{"compound": "Sn₄Ga₂₁Zn₄Al₃As₂₈Se₄(110) surface", "space_group": "F4̄3m, #216", "method": "ML-DFT-r2SCAN", "surface energy γ [J m⁻²]": 0.6}
{"compound": "AuPdRh(101) surface", "space_group": "Pnma, #62", "method": "ML-DFT-r2SCAN", "surface energy γ [J m⁻²]": 1.5}
{"compound": "CuY₃GeSe₇(101̄0) surface", "space_group": "P6₃, #173", "method": "ML-DFT-r2SCAN", "surface energy γ [J m⁻²]": 0.5}
{"compound": "Mg15Cr", "space_group": "P-6m2", "system": "(0001) surface", "method": "ML-DFT-r2SCAN", "surface energy γ [J m⁻²]": 0.7}
{"compound": "Ge₃TiO₈(101) surface", "space_group": "P2₁/c, #14", "method": "ML-DFT-r2SCAN", "surface energy γ [J m⁻²]": 1.1}
{"compound": "Sr4NiFe3O12", "space_group": "Im-3m", "system": "(110) surface", "method": "ML-DFT-r2SCAN", "surface energy γ [J m⁻²]": 1.1}
{"compound": "MoTlO₃(211) surface", "space_group": "Pm3̄m, #221", "method": "ML-r2SCAN+rVV10", "surface energy γ [J m⁻²]": 0.9}
{"compound": "Ni₄TcMo(111) surface", "space_group": "Pmmn, #59", "method": "ML-DFT-r2SCAN", "surface energy γ [J m⁻²]": 2.7}
{"compound": "Pb₇TiO₁₆(101) surface", "space_group": "I4̄, #82", "method": "ML-DFT-r2SCAN", "surface energy γ [J m⁻²]": 0.7}
{"compound": "SnTl₂OSe₄(211) surface", "space_group": "I4/mcm, #140", "method": "ML-r2SCAN+rVV10", "surface energy γ [J m⁻²]": 0.3}
{"compound": "LuBiO3", "space_group": "R3c", "system": "(01-12) surface", "method": "ML-r2SCAN+rVV10", "surface energy γ [J m⁻²]": 1.0}
{"compound": "MoZn₃Mg₁₂Te₁₆(001) surface", "space_group": "I4̄2m, #121", "method": "ML-r2SCAN+rVV10", "surface energy γ [J m⁻²]": 0.6}